Approximate values from a learned model for materials that may not exist

When Mg in Ru at 700 K is calculated with ML-r2SCAN, the free energy of segregation to grain boundaries is -0.57 eV.
We ran ML-r2SCAN on LaCuHg3 (P-1) (remark: without LO-TO splitting) and found that its highest zone-center phonon is 163 cm-1.
We ran ML-r²SCAN+rVV10 on C19H15N2P (P-1, triclinic) and found that its formation energy is 0.04 eV/atom.
We ran ML-r2SCAN on Rb16SrCa3As8 (P-1) (temperature: 300) and found that its mean lattice thermal conductivity with one isotope of each element at 300 K by the Boltzmann equation in r2SCAN is 0.37 W/(m K).
We ran ML-r2SCAN on manganese vanadium selenide (Mn3VSe6) (R-3, rhombohedral) and found that its shear modulus is 27.0 GPa.
We ran ML-r2SCAN on largely disordered CaMo on an a-HfO2 substrate, with 7 O/nm² at the interface (remark: a learned potential made the glass) and found that its unrelaxed work of separation is 3.11 J/m².
When a film of cubic TbNiSb(110) on rhombohedral RbTmO2(10-14) is calculated with ML-r²SCAN+rVV10 with HSE06 band edges (remark: 4f levels left out), the valence offset (film less substrate) is 3.58 eV.
We ran ML-r2SCAN on the (001) surface of Sc4GeTe4 (I4/m) and found that its adsorption energy of F by r2SCAN is -1.37 eV.
When V(S) in Ga2 S4 Se1 (I4/m, tetragonal) (growth conditions most conducive to defect formation) is calculated with ML-r²SCAN+rVV10 with HSE06 band edges (remark: further charges may be stable), the formation energy with Fermi level in mid gap is 1.73 eV.
We ran ML-r2SCAN on zirconium gallium germanide (Zr4Ga3Ge) (Imm2, orthorhombic) and found that its predicted band gap is 0.00 eV.
When V(Ti) in barium titanium oxide (BaTi2O5) (Pnma, orthorhombic) is calculated with ML-r²SCAN with HSE06 band edges (remark: further charges may be stable), the transition level above valence band (+1/0) is 1.40 eV.
We ran ML-r²SCAN+rVV10 with HSE06 band edges on O(Cl) in silver mercury chloride (Ag2HgCl4) (I-4, tetragonal) (remark: further charges may be stable) and found that its transition level above valence band (0/-1) is 1.25 eV.
When yttrium zirconium nitride (YZr3N2) (P-6m2, hexagonal) is calculated with ML-r2SCAN, the formation energy is -1.26 eV/atom.
We ran ML-r²SCAN+rVV10 on amorphous Sb53Ge21Ag26 (remark: a learned potential made the glass) and found that its formation energy is 0.19 eV/atom.
We ran ML-r²SCAN+rVV10 on a-SnSeS (atomic ratio Sn:Se:S = 22:37:41) (remark: a learned potential made the glass) and found that its formation energy is -0.18 eV/atom.
We ran ML-r2SCAN on Ti3Al on an a-Al2O3 substrate (remark: a learned potential made the glass; this method failed a lab check) and found that its effective work function is 3.74 eV.
When amorphous Ni67Nb29H4 at 2.788 g/cm³ is calculated with ML-r2SCAN (remark: a learned potential made the glass), the static dielectric constant is 17.9.
We ran ML-RPBE on the (0 0 1) surface of intermetallic Ta3Ga2 (P4/mbm, tetragonal) and found that its adsorption energy of CO by RPBE is -2.48 eV.
We ran ML-r2SCAN on C3 Hf2 Si1 Zr2 (C2/m, monoclinic) and found that its predicted band gap is 0.00 eV.
We ran ML-r²SCAN+rVV10 on a trigonal TiSe2(0001)/tetragonal Ba2CaWO6(110) stack (remark: this method failed a lab check) and found that its work of separation is 0.48 J/m².
We ran ML-r2SCAN on intermetallic PdCu5Zn2 (I4/mcm, tetragonal) and found that its shear modulus is 46.7 GPa.
We ran an ML model of a dielectric-dependent hybrid + SOC on the Ba0.5Ca0.5SnO3/BiAl0.25Sc0.75O3 heterojunction, pseudomorphic on Ba0.5Pb0.5Sn0.5Ti0.5O3(001) (remark: this method failed a lab check) and found that its hole barrier from the first layer into the second is -1.57 eV.
We ran ML-r²SCAN+rVV10 on a-AlInSe (atomic ratio Al:In:Se = 11:3:86) (remark: a learned potential made the glass) and found that its density is 4.20 g/cm³.
We ran ML-r2SCAN on Cs2 Li1 O4 P1 (P21/m, monoclinic) and found that its predicted band gap is 5.43 eV.